Estimated by a model fitted to DFT

Calculations on interstitial H beside substitutional Fe on the La sublattice in hexagonal La2O3 with ML-estimated HSE06 (remark: shallow levels aren't counted) yield a transition level below conduction band (0/-2) of 1.8 eV. Calculations on a complex of a V_W vacancy and a chromium atom at an interstitial site in bulk 2H-WS2 with ML-predicted HSE06 (remark: shallow levels aren't counted) yield a E_C − ε(-1/-2) of 0.04 eV. With estimated HSE06, we obtain for the first-neighbour pair formed by substitutional Li on the In site and the Mn interstitial in crystalline InGaZnO4, with Ga and Zn ordered in rows (remark: shallow levels aren't counted) a transition level below conduction band (+2/+1) of 1.84 eV. With ML-predicted HSE06, we obtain for a single S atom replacing P paired with Zr at a site normally held by In at nearest-neighbour distance in ZB InP (remark: shallow levels aren't counted) a CBM-referenced depth of ε(+2/0) of 0.07 eV. Calculations on a complex of the As monovacancy and a single Ni interstitial at nearest-neighbour separation in zinc-blende GaAs (F-43m) with surrogate HSE06 (remark: shallow levels aren't counted) yield a ε(0/-1) measured down from the conduction band edge of 0.58 eV. With ML-estimated HSE06, we obtain for the Fe_Hf-C_i pair in baddeleyite-type HfO2 (remark: shallow levels aren't counted) a transition level below conduction band (-2/-4) of 1.26 eV. With estimated HSE06, we obtain for one Y atom in place of a host Si atom next to the O_i defect in β-Si3N4 (P63/m) (remark: shallow levels aren't counted) a depth of the -1/-2 level below the CBM of 2.45 eV. Calculations on strontium replacing cadmium paired with a vanadium interstitial in CdTe (cadmium telluride) with estimated HSE06 hybrid DFT (remark: shallow levels aren't counted) yield a (+1/0) donor level below the conduction band of 0 eV. Calculations on a nearest-neighbor pair of Zn replacing a Ga atom and a Mo_Ga substitution in wurtzite GaN with estimated HSE06 (remark: shallow levels aren't counted) yield a distance of the +1/0 level below the conduction band of 1.21 eV. Calculations on the nearest-neighbour pair of one C atom in place of a host Si atom and one Au atom in place of a host C atom in 4H-SiC with surrogate HSE06 (remark: shallow levels aren't counted) yield a depth of the +2/+1 level below the CBM of 2.93 eV. With ML-HSE06, we obtain for Fe on Al's site next to Nb on Al's site in α-Al2O3 (remark: shallow levels aren't counted) a transition level below conduction band (+2/+1) of 5.13 eV. Calculations on C at an O site paired with Mo replacing a Ga atom in β-Ga2O3 with ML-HSE06 (remark: shallow levels aren't counted) yield a +2/+1 thermodynamic level below the CBM of 2.09 eV. With surrogate HSE06, we obtain for interstitial F directly beside the Nb-on-Si substitution in orthorhombic Si2N2O (remark: shallow levels aren't counted) a transition level below conduction band (0/-1) of 2.46 eV. Calculations on substitutional tellurium on the oxygen sublattice paired with interstitial nickel in hexagonal GeO2 with estimated HSE06 (remark: shallow levels aren't counted) yield a CBM-referenced depth of ε(+5/+4) of 5.45 eV. With ML-HSE06, we obtain for the Se_Ge-V_Ge complex in zinc-blende SiGe (F-43m) (an ordered alloy) (remark: shallow levels aren't counted) a E_C − ε(+1/0) of 0.91 eV. Calculations on a complex of interstitial Cr and a Fe interstitial in wurtzite ZnO with ML-HSE06 (remark: shallow levels aren't counted) yield a transition level below conduction band (+3/+2) of 1.77 eV.